Machine-learning estimates, not calculations

Rh(111) on Mo2C(110) (ζ-Fe2N structure) by ML-predicted r2SCAN+rVV10 (remark: this method has passed no lab check, and failed one on pairs that react) => work of separation 4.66 J/m²
B2 TiRe (110) on a C15 NdMg₂ (111) substrate by ML-predicted r2SCAN+rVV10 => work of separation 2.99 J/m²
cubic BaNbO₃ (100) on a PbFCl-type LaSF (001) substrate by ML-predicted r2SCAN+rVV10 (remark: this method failed a lab check: work of separation) => work of separation 1.54 J/m²
Fm-3m LuS(100) on R-3m NaTmS2(10-14) by ML-predicted r2SCAN+rVV10 (remark: this method failed a lab check: work of separation) => work of separation 1.04 J/m²
LiGaO₂ (100)/La (001) interface by ML-predicted r2SCAN+rVV10 (remark: this method failed a lab check: a work of adhesion's change between two substrates) => work of separation 2.48 J/m²
C15 MgCu₂ (100) on a rhombohedral Pt₃Te₄ (0001) substrate by ML-predicted r2SCAN+rVV10 => work of separation 1.31 J/m²
cubic Ba₃SnO (100) on a trigonal MgAl₂C₂ (0001) substrate by ML-predicted r2SCAN+rVV10 (remark: this method failed a lab check: work of separation) => work of separation 0.93 J/m²
Fm-3m ScSb(100) on Fm-3m Li2Se(110) by ML-predicted r2SCAN+rVV10 (remark: this method failed a lab check: work of separation) => work of separation 0.76 J/m²
tetragonal Ti₅Se₄ (100) on a cubic Nb₃Al₂C (100) substrate by ML-predicted r2SCAN+rVV10 => work of separation 1.74 J/m²
orthorhombic Sr₂PdO₃ (001) on a monoclinic Zn₃Mo₂O₉ (001) substrate by ML-predicted r2SCAN+rVV10 => work of separation 1.37 J/m²
antifluorite Mg₂Si (111) on a cubic ZnS (111)A substrate by ML-predicted r2SCAN+rVV10 => work of separation 1.07 J/m²
orthorhombic ScAlN₂ (110) [wurtzite (10-10)] on a rhombohedral AlF₃ (101̄4) substrate by ML-predicted r2SCAN+rVV10 => work of separation 2.43 J/m²
palmierite-type Ba₃V₂O₈ (011̄2) on a rhombohedral NaTmS₂ (101̄4) substrate by ML-predicted r2SCAN+rVV10 => work of separation 0.7 J/m²
α-Pa (110) on a tetragonal TaP (001) substrate by ML-predicted r2SCAN+rVV10 => work of separation 4.69 J/m²
bcc Nb (111) on a cubic Mg₂Sn (111) substrate by ML-predicted r2SCAN+rVV10 (remark: this method failed a lab check: work of separation) => work of separation 2.86 J/m²
tetragonal V₈N (100) on a cubic NaF (100) substrate by ML-predicted r2SCAN+rVV10 (remark: this method failed a lab check: work of separation) => work of separation 0.55 J/m²
P63/mcm Sc5Ge3(10-10) on Pm-3m CoAl(110) by ML-predicted r2SCAN+rVV10 => work of separation 3.38 J/m²
trigonal La₂O₃ (0001) on a tetragonal TeO₂ (110) substrate by ML-predicted r2SCAN+rVV10 => work of separation 0.93 J/m²
half-Heusler YPtSb (110) on a tetragonal Cu₂HgGeS₄ (110) substrate by ML-predicted r2SCAN+rVV10 => work of separation 1.48 J/m²
tetragonal Mo₅Si₃ (101) on a monoclinic TaON (100) substrate by ML-predicted r2SCAN+rVV10 (remark: this method failed a lab check: work of separation) => work of separation 2.12 J/m²
Fm-3m Co(111) on P42/nmc ZrO2(101) by ML-predicted r2SCAN+rVV10 (remark: this method failed a lab check: work of separation) => work of separation 1.44 J/m²
R-3m Bi4Se3(0001) on Im-3m Mo(110) by ML-predicted r2SCAN+rVV10 => work of separation 2.23 J/m²
cubic LaPt₂ (111) on a trigonal Ge₂Sb₂Te₅ (0001) substrate by ML-predicted r2SCAN+rVV10 (remark: this method failed a lab check: work of separation) => work of separation 1.58 J/m²
tetragonal Ti₅Te₄ (100) on a cubic ZnS (111)B substrate by ML-predicted r2SCAN+rVV10 (remark: this method failed a lab check: work of separation) => work of separation 0.32 J/m²
diamond-structured C (001)/Os (0001) interface by ML-predicted r2SCAN+rVV10 (remark: this method failed its lab check) => work of separation 5.03 J/m²
Cr(110) on CaF2(110) (fluorite structure) by ML-predicted r2SCAN+rVV10 (remark: this method failed a lab check: a work of adhesion's change between two substrates) => work of separation 0.84 J/m²
orthorhombic CaAg (010) on a tetragonal YB₄ (100) substrate by ML-predicted r2SCAN+rVV10 => work of separation 1.94 J/m²
D03 Fe₃Si (100) on an orthorhombic CuTe (001) substrate by ML-predicted r2SCAN+rVV10 => work of separation 1.79 J/m²
B20 PdGa (100) on a tetragonal CuAl₂ (101) substrate by ML-predicted r2SCAN+rVV10 => work of separation 2.45 J/m²
orthorhombic RuP₂ (010) on a wolframite InNbO₄ (010) substrate by ML-predicted r2SCAN+rVV10 => work of separation 1.31 J/m²
LiTaO₃ (101̄0)/Pb (001) interface by ML-predicted r2SCAN+rVV10 (remark: this method failed a lab check: a work of adhesion's change between two substrates) => work of separation 0.38 J/m²
fcc Pd (111) on a trigonal SrSb₂O₆ (112̄0) substrate by ML-predicted r2SCAN+rVV10 (remark: this method failed a lab check: work of separation) => work of separation 1.44 J/m²